Estimates, from a fitted model

For each compound: ML-estimated band gap [eV]; ML-estimated modulus of elasticity [GPa]; ML-estimated enthalpy of formation [eV/atom]; ML-estimated bulk modulus [GPa]; ML-estimated room-temperature thermal conductivity [W/(m K)]
BiAg3O4, 1.01, 43.4, -0.49, 94, 1.34
YNaSe2, 3.23, 65, -1.9, 40.9, 3.12
C0.6CuN2S2Ti1.4, 0.91, 66, -0.76, 49.0, 2.73
Rb1.56Ni2.4Ti5.6O16, 2.23, 166, -2.7, 127, 2.23
GaNbLa4Ba2O12, 3.97, 144, -3.4, 115, 1.40
ZnCsCl3, 6.40, 17.7, -1.9, 13.7, 0.61
magnesium germanium phosphide, 2.08, 87, -0.41, 71, 21.5
SnIn2Ba6Se11, 2.07, 46.6, -1.7, 35.4, 0.57
SnAs2Se3S3, 1.69, 27.5, -0.24, 18.4, 1.44
KCl0.7F0.3, 8.47, 27.6, -2.4, 21.5, 3.49
CuBiSeCl2, 1.19, 44.6, -0.69, 41.2, 0.82
K3Al3Ge7Se20, 2.40, 34.5, -0.72, 23.9, 0.72
cubic Cd0.97Zn0.03Te [F-43m, cubic], 1.53, 38.4, -0.50, 41.5, 3.53
AgNbS2O7, 3.01, 66, -1.6, 36.9, 1.39
AgAs2O6, 1.81, 140, -1.1, 121, 7.9
EuMg2SbO6, 3.03, 211, -2.8, 155, 5.4
ZnZr9Hf3H2O26, 4.97, 224, -3.5, 183, 2.10
Bi2Te2.8Se0.2, 0.20, 48.0, -0.17, 36.0, 1.11
Ge0.9Os0.1F4, 3.57, 29.2, -2.5, 17.8, 2.34
trigonal Bi32Ir6S21 [P31m, trigonal], 0.22, 44.5, -0.29, 51, 0.84
Ni0.81Fe0.19O, 3.51, 214, -1.3, 187, 13.1
CuSbSe3, 0.85, 41.9, -0.22, 34.0, 1.18
TlSiI4Cl, 2.81, 14.3, -0.67, 11.0, 0.356
cubic Na0.2Cs0.8H [Fm-3m, cubic], 4.08, 17.2, -0.29, 9.5, 1.10